Estimated by a model fitted to DFT

formula	theory	remark	ideal work of separation (W_sep) [J/m2]
film of orthorhombic strontium bismuth tantalate (100) on tetragonal Sr2ZnN2(001)	ML-predicted r2SCAN+rVV10	-	1.5
film of trigonal Ho2O2Se(0001) on trigonal BaMg2As2(0001)	ML-predicted r2SCAN+rVV10	-	0.9
Fm-3m ScS(100) on Pnma CaSnO3(010)	ML-predicted r2SCAN+rVV10	this method failed a lab check: work of separation	2.4
film of cubic boron nitride (110) on cubic lithium iodide (110)	ML-predicted r2SCAN+rVV10	-	0.3